Y3La12P2Se13S3 (space group R-3m, rhombohedral) by ML-r2SCAN+rVV10 → largest principal value of ωp 2.9 eV